Machine-learning estimates, not calculations

compound; functional; remark; work of separation [J/m²]
Cmcm ScSi(010) on a F-43m LiZnP(110) substrate; ML-estimated r2SCAN+rVV10; this method failed a lab check: work of separation; 1.59
Fm-3m Ir(111) on a P4/mmm TiAl(110) substrate; ML-estimated r2SCAN+rVV10; -; 5.31
P-1 HfZrO4(001) [baddeleyite (001)] on a P42/nmc HfO2(001) substrate; ML-estimated r2SCAN+rVV10; -; 3.51
Fm-3m TiC(100) on an I41/a ZrGeO4(001) substrate; ML-estimated r2SCAN+rVV10; this method failed a lab check: work of separation; 1.02
Pm-3m TiTc(110) on a R-3c LaCuO3(11-20) substrate; ML-estimated r2SCAN+rVV10; -; 5.39
Pnma SrRuO3(010) on Pm-3m SrTiO3(100); ML-estimated r2SCAN+rVV10; this method failed a lab check: work of separation; 3.08
Li(110)/LaGaO3(120) stack; ML-estimated r2SCAN+rVV10; this method failed a lab check: a work of adhesion's change between two substrates; 1.69
P63/mcm Nb5N6(0001) on P6/mmm LaCu2(10-10); ML-estimated r2SCAN+rVV10; -; 2.57
Cmcm Pd3Te2(110) on a Fm-3m Rh2P(111) substrate; ML-estimated r2SCAN+rVV10; -; 2.2
Pnma BaH2(100) on a Pnma BiCuS2(001) substrate; ML-estimated r2SCAN+rVV10; -; 0.94
Pa-3 RuTe2(110) on a P21/m HfSe3(001) substrate; ML-estimated r2SCAN+rVV10; -; 0.36
Fm-3m MgSe(100) on Fdd2 Ba3P4(110); ML-estimated r2SCAN+rVV10; -; 0.47
P4/nmm AgLaOS(001) on a Fd-3m MgAl2O4(100) substrate; ML-estimated r2SCAN+rVV10; -; 1.3
F-43m ZnTe(110) on a R-3m RbSmSe2(10-14) substrate; ML-estimated r2SCAN+rVV10; -; 0.36
Fm-3m ThSe(100) on a P4/nmm BaHfN2(001) substrate; ML-estimated r2SCAN+rVV10; this method failed a lab check: work of separation; 1.21
Imm2 Cu2SnTe3(101) on a Pm-3m YbIn(100) substrate; ML-estimated r2SCAN+rVV10; -; 1.53
Fm-3m Al(111) on a P63/mcm Nb5N6(0001) substrate; ML-estimated r2SCAN+rVV10; -; 1.89
P63/mmc TaS2(0001) on C2/m MnPS3(001); ML-estimated r2SCAN+rVV10; this method failed a lab check: work of separation; 0.32
Fd-3m PrMg2(100) on a F-43m InP(110) substrate; ML-estimated r2SCAN+rVV10; this method failed a lab check: work of separation; 2.09
I4/mmm Gd2BiO2(001) on a R-3m RbTmS2(10-11) substrate; ML-estimated r2SCAN+rVV10; this method failed a lab check: work of separation; 1.44
I4/mcm TiSb2(110) on a Fm-3m Na2O(110) substrate; ML-estimated r2SCAN+rVV10; this method failed a lab check: work of separation; 0.97
Fm-3m Cu(110) on a Pna21 CdP2(100) substrate; ML-estimated r2SCAN+rVV10; this method failed a lab check: work of separation; 1.69
Pm-3m HoTl(110) on a R-3c Ga2O3(01-12) substrate; ML-estimated r2SCAN+rVV10; this method failed a lab check: work of separation; 2.17
P3121 AlPO4(0001) on a P-3m1 MgI2(0001) substrate; ML-estimated r2SCAN+rVV10; -; 0.26
Fm-3m SrSe(100) on a R-3m SnSb2Te4(0001) substrate; ML-estimated r2SCAN+rVV10; -; 0.33
Fddd TiGe2(111) on an I4/mmm Na2HgO2(001) substrate; ML-estimated r2SCAN+rVV10; this method failed a lab check: work of separation; 0.41
Fm-3m Pb(100) on a R-3m LiPb(10-11) substrate; ML-estimated r2SCAN+rVV10; -; 1.06
Pm-3m ThTe(111) on Pm-3m FeCo(110); ML-estimated r2SCAN+rVV10; -; 2.97
P42/mnm GeO2(110) on a P-62m SrAs(10-10) substrate; ML-estimated r2SCAN+rVV10; -; 1.61
Fm-3m MgO(100) on a F-43m VFeSb(100) substrate; ML-estimated r2SCAN+rVV10; -; 1.14
P4/mmm FePt(001) on a P63/mmc Hf(10-10) substrate; ML-estimated r2SCAN+rVV10; -; 5.25
Pm-3m AuZn(100) on a R-3m MoB2(10-14) substrate; ML-estimated r2SCAN+rVV10; -; 3.04